Output of a DFT surrogate for real and hypothetical materials

crystal  symmetry  case  method  remark  result
Ni$_{2}$InRhO$_{6}$  R3  (01-12)-oriented surface  ML-DFT-r2SCAN  -  work function 5.53 eV
BaLuYSnTe2  P3m1  -  ML-DFT-HSE06  -  estimated band gap 0.00 eV
amorphous Fe63Ti19W12Ge6  -  -  ML-DFT-r2SCAN  a learned potential made the glass  density 8.74 g/cm³
LiYMgWN$_{4}$  Pna2$_{1}$  -  ML-DFT-r2SCAN  -  electronic permittivity by r2SCAN 5.10